Estimates, from a fitted model

Rb2Si2Pd — ML-estimated highest zone-centre phonon frequency: 680 cm⁻¹

Pt2Se3 — ML-estimated highest zone-centre phonon frequency: 222 cm⁻¹

Tl4P2S7 — ML-estimated highest zone-centre phonon frequency: 503 cm⁻¹

BiAsSe2S — ML-estimated highest zone-centre phonon frequency: 303 cm⁻¹